A fitted model's guesses for materials that may not exist (not first-principles results).

ML-r2SCAN, without spin-orbit coupling, over all directions run on Hg6In2O9 in I4/m finished: electron effective mass = 0.30 m_e
ML-r²SCAN run on BeCdSe2 in P212121, no. 19 (remark: without LO-TO splitting) finished: highest phonon wavenumber at q = 0 (without LO–TO splitting) = 520 cm^-1
ML-r²SCAN run on neodymium scandium oxide (20-3) in C2/c, no. 15 (remark: 4f levels left out) finished: IP = 6.01 eV
an ML model of a learned potential run on Al20.8Si16.4Ti2.8O40.8N19.2 glass finished: ρ = 2.86 g/cc
ML-r²SCAN run on ScPd in Pm-3m (remark: without LO-TO splitting) finished: highest phonon wavenumber at q = 0 (without LO–TO splitting) = 181 cm^-1
ML-HSE06 run on MgTe2 in Pa-3 finished: electronic part of the relative permittivity (ε_el) = 8.2
ML-r²SCAN run on BaScO4B in C2/m, no. 12 finished: electron effective mass = 1.81 m_e
ML-r²SCAN run on nickel-tungsten-zirconium glass (80 at.% Ni, 13 at.% W and 7 at.% Zr) (remark: a learned potential made the glass; the modulus is about 15% above a fully relaxed glass's) finished: E = 139 GPa
ML-r²SCAN run on TiNi4Co in C2/m, no. 12 finished: free-carrier plasma frequency = 3.63 eV
ML-r²SCAN run on LaY7Mg8Ag4 in P2/m finished: formation energy from the elements = -0.17 eV atom⁻¹
ML-r2SCAN+U and HSE06 run on SrMo2O16As4 in P21/c, no. 14 finished: electronic part of the relative permittivity (ε_el) = 3.29
ML-r2SCAN+rVV10 run on AlLa2Te in Cmcm, no. 63, neutral missing Al atom, in the aluminum-rich limit finished: defect formation energy = 2.08 eV